A machine-learned model estimated all of the following values to approximate the stated functional; they are not calculations or measurements. Some random noise has been added.

Entry for W5Si3-type Mo5Si3(101) covered first with Zr at a dose of 8.7e14 cm^-2 and then with Ag(111) (remark: this method has passed no lab check, and failed one on pairs that react): ML-estimated r2SCAN+rVV10 relaxed work of separation (cost per unit area of detaching the film, with the impurity on the more favourable face) = about 2.8 J/m².
The table lists the ML-estimated r2SCAN+rVV10 separation energy per unit area (after relaxation, impurity kept on the side that minimizes the energy) for NiAl(110) on MgF2(110) (rutile structure) with O at a coverage of 2/3 ML where the two meet (remark: this method failed a lab check: a work of adhesion's change between two substrates) as about 0.7 J/m2.
Within the ML-estimated r2SCAN approximation, the best-site segregation energy for the amorphous Y0.9Hf0.1O1.55/SiGe3(001) heterointerface hosting the Mg-on-Si substitution (remark: an idealized interface; a learned potential made the glass) takes the value -1.74 eV.
With ML-estimated HSE06, the binding energy (energy released when two neutral defects form a neutral pair) for Fe substituting for Cd with the Cu_i defect as its nearest neighbour in CdTe (F-43m) is 0.77 eV.
According to ML-estimated HSE06, the defect binding energy (pair and separate parts all uncharged, positive means bound) for the 1NN complex of a single Ti interstitial with substitutional Zn in Si equals about 2.1 eV.
We report the ML-estimated HSE06 defect-pair binding energy (all species neutral, positive for attraction) for the Ca-on-Si substitution adjacent to substitutional B on the Si site in Si as 1.1 eV.
Going by ML-estimated r2SCAN, the relaxed work of separation for the Ag(001)-on-C49-type TiSi2(111) interface carrying an amount of F equivalent to 0.62 ML (remark: not checked against measurements) should be about 0.4 J/m2.
Within ML-estimated HSE06, the total binding energy (fully separated minus clustered, neutral charge states throughout) for a vacancy with one Sn and one Sb on neighbouring lattice sites in Si (Fd-3m) comes to 2.77 eV.
For the work of separation for the In(101)/TaN-ended Ta2N(11-21) (ε-Fe2N structure) junction incorporating O at 9.8 atoms per nm² (remark: this method has passed no lab check, and failed one on pairs that react), the ML-estimated r2SCAN+rVV10 value is 0.9 J/m².
Here the interface segregation energy (referenced to the dopant inside the semiconductor, negative if the best interface site attracts it) for an interstitial Sc atom at the interface that Ge(001) forms with Mo (remark: an idealized interface) is given by ML-estimated r2SCAN as about -2.02 eV.
